Surrogate-model predictions

We ran ML-HSE06 on a complex of Nb occupying one Hf site and one Te atom in place of a host O atom at nearest-neighbour separation in baddeleyite-type HfO2 and found that its binding energy of the complex formed via Nb_Hf(-1) + Te_O(-1) → Nb_Hf–Te_O(-2) is 0.88 eV. When a nearest-neighbor pair of a Li atom occupying a Mo site and substitutional Ca on the Mo sublattice in 2H-MoS2 is calculated with ML-predicted HSE06, the binding energy (positive if they attract) (Ca_Mo(0) + Li_Mo(0) → Ca_Mo–Li_Mo(0)) is 1.83 eV. When substitutional Zr on the Sr site in the first coordination shell of the Y_Sr substitutional defect in tetragonal SrTiO3 is calculated with surrogate HSE06, the binding energy in the neutral charge state is -0.11 eV. We ran estimated HSE06 on the -5 state of Li(Al) diffusing via V(Al) in θ-Al2O3 and found that its activation energy for migration is 2.28 eV. We ran ML-predicted r2SCAN on Li(C) diffusing via V(C) with charge +1 in SiC (space group F-43m) (3C) and found that its migration barrier is 4.42 eV. We ran ML-predicted HSE06 on Nb at an Al site next to Sr on the La site in rhombohedral LaAlO3 (space group R-3c) (remark: shallow levels aren't counted) and found that its +1/0 level, VBM-referenced is 3.9 eV. We ran estimated HSE06 on a complex of C on the N site and Te replacing a N atom in 2H-AlN (remark: shallow levels aren't counted) and found that its ε(+1/0) above the valence band maximum is 1.7 eV. We ran ML-HSE06 on a nearest-neighbor pair of a beryllium atom at an interstitial site and substitutional tin on the silicon sublattice in Si-I and found that its binding energy with pair and constituents neutral is 0.24 eV.